{"compound": "tetragonal ordered Mg0.5Zn0.5Te", "space_group": "P-4m2, No. 115", "system": "Zn–Mg antisite pair, charge: 0", "method": "ML-r2SCAN+rVV10", "formation energy of a pair of neighbouring anti-site defects [eV]": -0.1}
{"compound": "cubic ErHg", "space_group": "Pm-3m, No. 221", "system": "Hg–Er antisite pair, charge: 0", "method": "ML-DFT-r2SCAN", "formation energy of a pair of neighbouring anti-site defects [eV]": 2.1}